Estimates from a network trained on simulations for real and hypothetical materials (not calculations)

[ML-r²SCAN+rVV10] amorphous Sb13Zr30S42Te15 (remark: a learned potential made the glass): E_form = -0.99 eV atom⁻¹
[ML-r2SCAN] (01-12)-oriented rhombohedral Bi4PoTe4Se surface (R3): surface energy σ = 0.27 J/m2